okayamalite (Ca₂SiB₂O₇), (102)-oriented surface by ML-r2SCAN meta-GGA => surface formation energy 0.9 J m⁻²
a-Sn₀.₅₄Mg₀.₂₈Si₀.₁₈O₁.₇₂ by ML-r2SCAN+rVV10 (remark: a learned potential made the glass) => mass per unit volume 5.1 g/cm^3
P6/mmm NbB2(10-11) on R-3c FeBO3(0001) by ML-r2SCAN+rVV10 with HSE06 band edges (remark: this method failed a lab check) => n-type Schottky barrier height 1.0 eV
trigonal SiO₂ (10-10) on a VN (100) substrate by ML-r2SCAN+rVV10 (remark: this method failed a lab check) => work of separation 2.4 J m⁻²